These calculated values have been blurred a little, so none is exact.

Within the approximate HSE06 approximation, the binding energy (positive if they attract) (between neutral defects) for the Ga_Ti–Vac_O center in rutile titanium(IV) oxide (remark: sensitive to the host's soft mode) takes the value about 3.14 eV.
For the B_N–B_N center in hexagonal boron nitride, we find the approximate HSE06 binding energy (positive if they attract) (between neutral defects) to be 3.0 eV.
Here the binding energy (positive if they attract) (between neutral defects) for Be on Ga's site next to In on Ga's site in beta-Ga2O3 (C2/m) is given by approximate HSE06 as about 0.2 eV.
For the Vac_Sr–H_i center in tetragonal strontium titanium trioxide (remark: sensitive to the host's soft mode; the perfect host can distort, which the reference lacks; the host may rearrange around v_Sr(0)), the binding energy (positive if they attract) (between neutral defects) at the approximate HSE06 level of theory is 2.80 eV.
Applied to O on Se's site next to O on Se's site in 2H-WSe2 (P63/mmc), approximate HSE06 gives the binding energy (positive if they attract) (between neutral defects) as 0.62 eV.
The binding energy (positive if they attract) (between neutral defects) for the In_Si–P_Si center in diamond cubic elemental silicon, according to approximate HSE06, is 2.2 eV.
Going by approximate HSE06, the binding energy (positive if they attract) (between neutral defects) for the In_Ga–Si_Ga center in zinc blende gallium monoarsenide (F-43m, no. 216) should be 0.0 eV.
Evaluating the binding energy (positive if they attract) (between neutral defects) for the Be_Ga–O_N center in wurtzite gallium mononitride with approximate HSE06 gives 3.90 eV.
For reference, the approximate HSE06 binding energy (positive if they attract) (between neutral defects) for the N_O–Zr_In center in c-diindium trioxide is about 0.99 eV.
Density functional theory with approximate HSE06 puts the binding energy (positive if they attract) (between neutral defects) for the Ba_Hf–Y_Hf center in monoclinic hafnium(IV) oxide (remark: Ba_Hf–Y_Hf(0) has rearranged away from the named sites; the host may rearrange around Ba_Hf–Y_Hf(0); the host may rearrange around Ba_Hf(0)) at 1.3 eV.
The approximate HSE06 value of the binding energy (positive if they attract) (between neutral defects) for the Sc_Hf–Vac_O center in monoclinic hafnium(IV) oxide is 3.73 eV.
The approximate HSE06 binding energy (positive if they attract) (between neutral defects) for the Sn_Ga–Sn_Ga center in zinc blende gallium monoarsenide is about -0.07 eV.
Using approximate HSE06, we find that the binding energy (positive if they attract) (between neutral defects) for the S_O–Sn_Zn center in wurtzite zinc monoxide (P6_3mc, no. 186) is about 0.11 eV.
What does approximate HSE06 give for the binding energy (positive if they attract) (between neutral defects) of the B_Ga–Sc_Ga center in wurtzite gallium mononitride (P6_3mc, no. 186)? about 0.04 eV.
